Rough figures, taken from calculations and perturbed at random.

With exchange and correlation described by approximate r2SCAN+rVV10, the unrelaxed work of separation W_sep for WSe2 monolayer contacted by Ti2CCl2 is 0.05 J/m².
Going by approximate r2SCAN (VASP, on a learned potential's structure, cutoff ev: 450, mesh ang: 32, semicore: True), the per-defect segregation energy for a Σ19(116) grain boundary in Mo with O in hole 3 and S for its roomy atom and O for its tight atom should be -2.50 eV.
The short answer is that the approximate HSE06 partitioning energy (bulk Al0.5Ga0.5As minus bulk GaAs) for antimony substituted for arsenic at the interface of Al0.5Ga0.5As grown on GaAs(001) (1.56×10¹⁴ per cm²) is 0.19 eV.
Density functional theory with approximate r2SCAN puts the segregation energy from bulk Si for substitutional Mg on the Si site at the GaP/Si(001) interface (0.84×10¹⁴ per cm²) at about -1.89 eV.
For a vacant O site in zircon-type hafnium silicate (remark: some electrons of v_O(-3) may be the host's own), the (3−/2−) charge transition level above the VBM expected from approximate r2SCAN is about 5.6 eV.
With exchange and correlation described by approximate r2SCAN+rVV10 with HSE06 band edges, the conduction band offset of BiOCl with respect to MoSe2 for a vertical BiOCl/MoSe2 heterostructure of monolayers is about -0.98 eV.
For B replacing Ge or Si at the interface between Ge and the Si(110) substrate (1.59×10¹⁴ per cm²), approximate HSE06 gives the energy on the substitutional site in the interior of Ge relative to the main interface site as -0.2 eV.
The valence band offset of In0.0625Ga0.9375As0.625Sb0.375 with respect to GaAs0.5Sb0.5 obtained with approximate HSE06+SOC for In0.0625Ga0.9375As0.625Sb0.375/GaAs0.5Sb0.5 on InAs0.375P0.625(001) is 0.16 eV.
